Rough figures, taken from calculations and perturbed at random.

In the approximate DFT-HSE06 description of a Sn–N defect pair (Sn_Hf–N_O) in monoclinic HfO2, the pair binding energy for neutral pair from neutral constituents (positive = bound) is about 0.61 eV.
The approximate DFT-HSE06 pair binding energy for neutral pair from neutral constituents (positive = bound) for a Hf–C defect pair (Hf_Si–C_N) in β-Si3N4 is about -0.8 eV.
For the pair binding energy for neutral pair from neutral constituents (positive = bound) for a vacancy–Nb defect pair (V_W–Nb_W) in tungstenite (WS2) (P6_3/mmc, #194), the approximate DFT-HSE06 value is about 0.23 eV.
Within approximate DFT-HSE06, the pair binding energy for neutral pair from neutral constituents (positive = bound) for a F–Mg defect pair (F_i–Mg_Hf) in monoclinic HfO2 (remark: Mg_Hf–F_i(-1) can rearrange into a lower defect; Mg_Hf–F_i can rearrange into a lower defect; the host may rearrange around F_i(0); F_i can rearrange into a lower defect) comes to 0.5 eV.
The approximate DFT-HSE06 number for the pair binding energy for neutral pair from neutral constituents (positive = bound) of a vacancy–Al defect pair (V_Te–Al_Zn) in ZnTe (zinc telluride) (remark: the host may rearrange around Al_Zn–v_Te(0); Al_Zn–v_Te can rearrange into a lower defect; v_Te can rearrange into a lower defect) is 1.34 eV.
Approximate DFT-HSE06 | a Mg–Ge defect pair (Mg_Zr–Ge_Zr) in m-ZrO2 (remark: the host may rearrange around Ge_Zr–Mg_Zr(0)) | pair binding energy for neutral pair from neutral constituents (positive = bound) | about 0.74 eV
We consider a vacancy–Al defect pair (V_Zn–Al_Ga) in InGaZnO4 (indium gallium zinc oxide) (P2/m, #10, ordered alloy) (remark: the host may rearrange around Al_Ga–v_Zn(0); Al_Ga–v_Zn can rearrange into a lower defect; the host may rearrange around v_Zn(0)), for which the approximate DFT-HSE06 pair binding energy for neutral pair from neutral constituents (positive = bound) is about 0.10 eV.
The approximate DFT-HSE06 functional places the pair binding energy for neutral pair from neutral constituents (positive = bound) for Sc on Al's site next to Y on Al's site in wurtzite AlN (P63mc) at 0.1 eV.
Applied to a Si–C defect pair (Si_In–C_O) in c-In2O3 (remark: C_O–Si_In(+3) has rearranged away from the named sites), approximate DFT-HSE06 gives the pair binding energy for neutral pair from neutral constituents (positive = bound) as about 1.35 eV.
Evaluating the pair binding energy for neutral pair from neutral constituents (positive = bound) for a vacancy–C defect pair (V_Si–C_Si) in α-quartz SiO2 (P3_221, #154) (remark: C_Si–v_Si(0) may not be converged; C_Si–v_Si can rearrange into a lower defect) with approximate DFT-HSE06 gives 0.36 eV.
With exchange and correlation described by approximate DFT-HSE06, the pair binding energy for neutral pair from neutral constituents (positive = bound) for a H–F defect pair (H_i–F_i) in bixbyite In2O3 (remark: F_i can rearrange into a lower defect) is about 2.09 eV.
Q: What is the approximate DFT-HSE06 pair binding energy for neutral pair from neutral constituents (positive = bound) for a Li–Ca defect pair (Li_Ga–Ca_Ga) in GaN (gallium nitride) (remark: the host may rearrange around Ca_Ga–Li_Ga(0))? A: 1.5 eV.
This section concerns a vacancy–Mg defect pair (V_N–Mg_Si) in β-Si3N4 (P6_3/m, #176), whose pair binding energy for neutral pair from neutral constituents (positive = bound) in approximate DFT-HSE06 is 4.97 eV.
